Estimates from a network trained on simulations for materials that may not exist (not simulated directly)

We ran ML-r²SCAN on triclinic Ti2Ga3LiO9 (P1) and found that its average electron effective mass is 4.9 m0.
We ran ML-r²SCAN on Os/GaP(110) and found that its energy per unit interface area is 1.79 J/m2.